These calculated values have been blurred a little, so none is exact

approximate hybrid DFT (HSE06) gives Mg on Ga's site next to Si on As's site in zinc-blende GaAs in F-43m a transition level above valence band (-1/-2) of 0.62 eV.